As1 Ca4 Si1 (P4/mmm); ML-r2SCAN; imaginary part of the dielectric constant due to interband transitions at 2 eV 3.86
Au1 Pd4 Ti1 Zn2 (P4/mmm); ML-r2SCAN; imaginary part of the dielectric constant due to interband transitions at 2 eV 31.5
Al1 Au2 Zr1 (P4/mmm); ML-r2SCAN; imaginary part of the dielectric constant due to interband transitions at 2 eV 14.4
WPd6Zn (P4/mmm); ML-r2SCAN; imaginary part of the dielectric constant due to interband transitions at 2 eV 40.6
Ga1 Ge16 Zr7 (Pnma); ML-r2SCAN; imaginary part of the dielectric constant due to interband transitions at 2 eV 29.6
Fe6MnInN2 (Fm-3m); ML-r2SCAN; imaginary part of the dielectric constant due to interband transitions at 2 eV 16.0
Ir2 Mg1 Zn9 (I4₁/amd); ML-r2SCAN; imaginary part of the dielectric constant due to interband transitions at 2 eV 21.2
Sr3Cr2Sb2P15 (I4mm); ML-r2SCAN; imaginary part of the dielectric constant due to interband transitions at 2 eV 9.4
SrPt5Al2 (Immm); ML-r2SCAN; imaginary part of the dielectric constant due to interband transitions at 2 eV 23.5
C1 La1 Mo2 Sn2 Sr4 (Imm2); ML-r2SCAN; imaginary part of the dielectric constant due to interband transitions at 2 eV 13.8
Ir2 Y3 Zn7 (Cmmm); ML-r2SCAN; imaginary part of the dielectric constant due to interband transitions at 2 eV 15.6
Nb2 Ru1 Se2 (P2/m); ML-r2SCAN; imaginary part of the dielectric constant due to interband transitions at 2 eV 17.3